Crystal  Symmetry  Functional  Result
InB5O8(OH)2  C2  ML-HSE06 hybrid DFT  electronic permittivity 3.02
CaTi2O4  I4_1/amd  ML-HSE06 hybrid DFT  electronic permittivity 4.18
Li8HgTe4  P4/mmm  ML-r2SCAN meta-GGA  electronic permittivity by r2SCAN 5.74
Bi6Ga11NbO28  C2  ML-r2SCAN meta-GGA  electronic permittivity 4.42
BiTa3O9  P21/m  ML-r2SCAN meta-GGA  electronic permittivity by r2SCAN 5.50
NaAgCd2B2S6  P1  ML-r2SCAN meta-GGA  electronic permittivity by r2SCAN 5.01
Hg3Sb2Te2S4  R-3m  ML-HSE06 hybrid DFT  electronic permittivity 13.4
Ca3SnTe4  Cmmm  ML-HSE06 hybrid DFT  electronic permittivity 7.77
CaTiIrO6  P-31c  ML-r2SCAN and HSE06  electronic permittivity 5.71
CaO6F2  C2/m  ML-HSE06 hybrid DFT  electronic permittivity 2.30
LiNbMoO6  P-42_1m  ML-HSE06 hybrid DFT  electronic permittivity 4.90
mercury gallium selenide  I-4  ML-r2SCAN meta-GGA  electronic permittivity by r2SCAN 7.53